# Machine-learning estimates for materials that may not exist (not simulated directly)

Crystal; Symmetry; Functional; Birefringence at 589 nm
monoclinic CsRb2Li2AgBi2; P2_1/m, No. 11; ML-r²SCAN+rVV10 shifted to the HSE06 gap; 1.02
rhombohedral RbNdO2 (rubidium neodymium oxide); R-3m, No. 166; ML-r²SCAN shifted to the HSE06 gap; 0.081
monoclinic SrGeAsF8; C2/m, No. 12; ML-r²SCAN shifted to the HSE06 gap; 0.067
tetragonal PrAsO4 (praseodymium arsenate); I4_1/a, No. 88; ML-r²SCAN shifted to the HSE06 gap; 0.026
trigonal RbNaTeCl6; P312, No. 149; ML-r²SCAN+rVV10 shifted to the HSE06 gap; 0.0094
orthorhombic Cs12RbMgSbP9; Fmm2, No. 42; ML-r²SCAN+rVV10 shifted to the HSE06 gap; 0.42
Tc4I3ClF24; P-1; ML-r²SCAN+rVV10 shifted to the HSE06 gap; 0.31
triclinic V3Co3Te4Cl3O12; P-1, No. 2; ML-r²SCAN shifted to the HSE06 gap; 0.27